Ba8Ge2N [C2/m, no. 12] / ML-r2SCAN+rVV10 / interband part of Im ε(ω) at a photon energy of 3 eV: 8.3
BaSr3Al32Ni16 [I4mm] / ML-r2SCAN / degree of spin polarisation at the Fermi energy: 3 %
Fe11Ag2Pd9F52 [Pc, no. 7] / ML-r2SCAN+U / splitting between the top valence band and the next same-spin band: 0.027 eV
BaCo2GeC [Cmmm, no. 65] / ML-r2SCAN / average acoustic velocity: 2.98 km s⁻¹
Sc2ZrCu [P4/nmm, no. 129] / ML-r2SCAN / Young's modulus: 104 GPa
Mo2FeIr9 [P4/mmm, no. 123] / ML-r2SCAN / sound velocity vT (shear mode): 3.27 km s⁻¹
La2HfCo9 [P4/mmm, no. 123] / ML-r2SCAN / optical absorption per unit volume of a small spherical particle in water between 400 and 700 nm: 12.0 μm²/μm³
MnAl3V4MoPd3 [R3m] / ML-r2SCAN / magnetic transition temperature (MFA): 1197 K